Estimates, from a fitted model

compound | ML-estimated hardness [GPa]
NbIr0.294Ge0.686 8.9
Fe0.25In0.75O0.7H1.6 2.12
Hf3O 6.7
hexagonal VO0.8992Se0.0278 (P-6m2) 10.4
Rh3Gd 2.70
orthorhombic CuPrSrTe3 (Pnma) 1.79
CrGa2 3.53
Ti3GePt2 8.2
MgFeLa 2.78
AgTbSrTe3 1.49
Zn6Nb3Y3B4O24 8.4
Sr5Pt2O9 (P321) 6.4
Ta0.97Re0.03 1.96
BMoPd 10.4
Ti0.95W0.05C 30.6
Y0.9Sc0.1H1.9 3.84